1. amorphous Ga0.76Zr0.24O1.62: ML-DFT-r2SCAN (remark: a learned potential made the glass) static k value 13.8
2. amorphous Ta2O5-HfO2-SiO2-La2O3 (26.8 mol% Ta2O5, 17.4 mol% SiO2 and 7.4 mol% La2O3, balance HfO2): ML-DFT-r2SCAN (remark: a learned potential made the glass) static k value 16.4
3. amorphous Ta2O5-ZrO2 (46 mol% Ta2O5, balance ZrO2): ML-DFT-r2SCAN (remark: a learned potential made the glass) static k value 20.4
4. amorphous B58Ti42 oxynitride with 29% N: ML-DFT-r2SCAN (remark: a learned potential made the glass) static k value 13.2
5. amorphous Nb2O5-HfO2 (46 mol% Nb2O5, balance HfO2): ML-DFT-r2SCAN (remark: a learned potential made the glass) static k value 20.5
6. amorphous B2O3-doped SiO2 (15.6 mol% B2O3): ML-DFT-r2SCAN (remark: a learned potential made the glass) static k value 3.65
7. amorphous K2O-WO3-B2O3 (37.3 mol% K2O and 11.9 mol% B2O3, balance WO3): ML-DFT-r2SCAN (remark: a learned potential made the glass) static k value 7.5
8. amorphous Si0.49Al0.41Ca0.1OxNy (N/(N+O) = 0.11): ML-DFT-r2SCAN (remark: a learned potential made the glass) static k value 6.90
9. amorphous SiO2-Al2O3-P2O5-Y2O3 (14.8 mol% Al2O3, 7.1 mol% P2O5 and 7.1 mol% Y2O3, balance SiO2): ML-DFT-r2SCAN (remark: a learned potential made the glass) static k value 5.61
10. amorphous B29Hf71 at 2.738 g/cm³: ML-DFT-r2SCAN (remark: a learned potential made the glass) static k value 17.4
11. amorphous ZnO-B2O3-La2O3 (27.3 mol% B2O3 and 6 mol% La2O3, balance ZnO): ML-DFT-r2SCAN (remark: a learned potential made the glass) static k value 10.6
12. amorphous Ti79H21 at 2.068 g/cm³: ML-DFT-r2SCAN (remark: a learned potential made the glass) static k value 15.5
13. amorphous ScOxNy (N/(N+O) = 0.5): ML-DFT-r2SCAN (remark: a learned potential made the glass) static k value 23.7
14. amorphous Al59Hf26Si15 oxynitride with 49% N: ML-DFT-r2SCAN (remark: a learned potential made the glass) static k value 12.7
15. amorphous Ge0.64Ca0.36OxNy (N/(N+O) = 0.48): ML-DFT-r2SCAN (remark: a learned potential made the glass) static k value 12.1
16. amorphous Al0.6Hf0.26Zr0.14OxNy (N/(N+O) = 0.37): ML-DFT-r2SCAN (remark: a learned potential made the glass) static k value 15.3
17. amorphous Si0.81B0.19OxNy (N/(N+O) = 0.83): ML-DFT-r2SCAN (remark: a learned potential made the glass) static k value 7.44
18. amorphous Ge62Se5Te33: ML-DFT-r2SCAN (remark: a learned potential made the glass) static k value 27.8
19. amorphous ZrO2-La2O3-SrO-Y2O3 (30.8 mol% SrO, 15.4 mol% La2O3 and 12.8 mol% Y2O3, balance ZrO2): ML-DFT-r2SCAN (remark: a learned potential made the glass) static k value 20.3
20. amorphous In0.76Ga0.15Mg0.09O1.455: ML-DFT-r2SCAN (remark: a learned potential made the glass) static k value 15.1
21. amorphous Ge33In8Te59: ML-DFT-r2SCAN (remark: a learned potential made the glass) static k value 28.2
22. amorphous Ga2O3-SnO2-ZnO (34 mol% ZnO and 25.8 mol% Ga2O3, balance SnO2): ML-DFT-r2SCAN (remark: a learned potential made the glass) static k value 13.4
23. amorphous Si0.39B0.39C0.1N0.12 (2.032 g/cc): ML-DFT-r2SCAN (remark: a learned potential made the glass) static k value 15.2
24. amorphous Te0.46Si0.35Zr0.19O2: ML-DFT-r2SCAN (remark: a learned potential made the glass) static k value 12.2